Surrogate-model predictions for possibly hypothetical materials (not first-principles results):

1. monoclinic LaGaMoO6 (P21/m, No. 11): ML-DFT-HSE06 predicted E_gap 3.85 eV
2. tetragonal Cr7Sn2Sb3O23 (P4mm, No. 99): ML-r²SCAN+U predicted E_gap 0.85 eV
3. amorphous B31C38N19H12 at 2.895 g/cm³: ML-r²SCAN+rVV10 (remark: a learned potential made the glass) energy of formation from the elements 0.02 eV per atom
4. amorphous silicon aluminum tantalum oxynitride (Al/(Si+Al+Ta) = 0.09, Ta/(Si+Al+Ta) = 0.07, N/(N+O) = 0.59): ML-r²SCAN with HSE06's shift (remark: a learned potential made the glass; this method failed a lab check) predicted band gap energy by the Tauc method 3.97 eV
5. hexagonal MgV2Se3 (P63/mcm, No. 193), (21-30)-oriented surface: ML-r²SCAN+rVV10 ionization potential (IP) 4.55 eV
6. tetragonal Pb3Nb5O15 (P4/mbm, No. 127): ML-DFT-r2SCAN predicted E_gap 0.00 eV
7. monoclinic SmTiTaO6 (P21/c, No. 14), (111)-oriented surface: ML-DFT-r2SCAN surface energy 1.13 J m⁻²
8. tetragonal Y4As3S (I4/mmm, No. 139): ML-r²SCAN+rVV10 bulk modulus B 88 GPa
9. Tl2ScAtSe4 (R-3m): ML-DFT-r2SCAN clamped-ion permittivity ε_∞ computed with the r2SCAN functional 10.5
10. β-Al0.25Ga1.75O3/β-Al0.5In0.5GaO3 heterojunction (substrate: β-In0.25Ga1.75O3(010)): an ML model of a dielectric-dependent hybrid+SOC (remark: this method failed a lab check) conduction-band offset (β-Al0.5In0.5GaO3 minus β-Al0.25Ga1.75O3) -0.25 eV
11. Y2SiBr2 (P-3m1): ML-r²SCAN+rVV10 electron effective mass 0.33 m_e
12. amorphous B-H-C-N (30 at.% H, 27 at.% C and 9 at.% N, balance B, 2.634 g/cm3): ML-r²SCAN+rVV10 (remark: a learned potential made the glass) modulus of elasticity in tension 423 GPa